Crystal & Symmetry & Functional & Log moment slope with log volume \\
\hline
Ta2CrAl3 & R-3m & ML-r²SCAN & 1.56 \\
Ba6Lu3Zr3Cu3O20 & Pmmm & ML-r²SCAN & 0.26 \\
BaCuCa2F8 & P-1 & ML-r²SCAN & 0.02 \\
Mg3Ta4Mn13Hg3S32 & I-4m2 & ML-r²SCAN & 0.33 \\
In2Mn12P7 & P-6 & ML-r²SCAN & 1.26 \\
CuZnCr4S8 & F-43m & ML-r²SCAN & 0.54 \\
MgZn3Fe4CuRh5 & Fm-3m & ML-r²SCAN & 0.41 \\
Sc3MnGaSiAg2Se11 & P21/c & ML-r²SCAN & 0.27 \\
Ir2MnV3(PO4)6 & P1 & ML-r2SCAN+U & 0.21 \\
Gd2PdZn6Cu4 & P-62m & ML-r²SCAN & 0.05 \\
La2PdMn3 & Pmm2 & ML-r²SCAN & 0.53 \\
Mn2(SeO4)3 & Pm & ML-r2SCAN+U & 0.09 \\
Ni2ZrSnO6 & R3 & ML-r2SCAN+U & 0.07 \\
Ba2CaMnO6 & Pm & ML-r2SCAN+U & 0.49 \\
Cu5AlO4 & R3m & ML-r2SCAN+U & 0.26 \\
V2NiGe3Al2 & Pn-3m & ML-r²SCAN & 3.63 \\
Zr3Bi2Ir8Pd8Au6 & Pmmn & ML-r²SCAN & 4.50 \\
Ca2InOsO6 & P21/c & ML-r²SCAN & 0.10 \\
Mg2AlVSn2F17 & C2/c & ML-r2SCAN+U & 0.00 \\
CoRu6Cu & P4/mmm & ML-r²SCAN & 2.26 \\
Nb2Ni3Zn & P42/mmc & ML-r²SCAN & 4.26 \\
La4MgV4In & C2/m & ML-r²SCAN & 1.71 \\
Al13CuAg8Bi2 & Cmmm & ML-r²SCAN & 1.28 \\
Re3Rh2Pt4 & C2/m & ML-r²SCAN & 6.61 \\